Task: estimate the ML-r2SCAN with HSE06's shift result for amorphous Zr71Zn15Te7B7 oxide (remark: a learned potential made the glass; this method failed a lab check).
Answer: estimated Tauc gap 4.67 eV

Task: estimate the ML-r2SCAN+rVV10 result for Fm-3m Ni(110) on P21/c As2Se3(010) (remark: this method failed a lab check).
Answer: work of interfacial separation 2.40 J/m^2

Task: estimate the ML-r2SCAN and r2SCAN+rVV10 result for BaV2O6 (C2/m).
Answer: ε(0) 12.5

Task: estimate the ML-r2SCAN+U and HSE06 result for KZnF3 (potassium zinc trifluoride) (Pm-3m, #221).
Answer: ε(0) 8.6

Task: estimate the ML-DFT-HSE06 result for Zn3S2Cl2 (I213, #199).
Answer: optical dielectric constant 3.77

Task: estimate the ML-r2SCAN+rVV10 result for amorphous HfMgON (35.9 at.% Hf, 4 at.% Mg, 28.9 at.% O and 31.3 at.% N) (remark: a learned potential made the glass).
Answer: energy of formation from the elements -2.60 eV/atom

Task: estimate the ML-DFT-r2SCAN result for the Ca_Ru–Ru_Ca double antisite in Ca4IrRuSe8 (Cm, #8) (charge: 0).
Answer: antisite pair formation energy (nearby sites) 1.53 eV

Q: What does ML-r2SCAN+U give for SrSc2RhF8 (P-1, #2)?
A: The electron effective mass is 6.7 mₑ.

Q: What does ML-DFT-HSE06 give for ordered Mg0.8Hg0.2S(010) surface (C2/m, #12) (from the bulk band edges)?
A: The IP is 5.82 eV.

Q: What does an ML model of the study of adsorption in HSE06+D4 (starting from r2SCAN's structures) give for Ta2NiS(012) surface (P21/m, #11)?
A: The adsorption energy ΔE_H calculated with HSE06+D4 is -1.02 eV.

Q: What does ML-r2SCAN+rVV10 give for single-layer MoS2/PdTe2?
A: The rigid work of separation is 0.28 J/m^2.

Q: What does ML-r2SCAN+rVV10 give for Nb3VTe8 (R-3m, #166) (remark: without LO-TO splitting)?
A: The highest Γ-point phonon frequency is 257 cm⁻¹.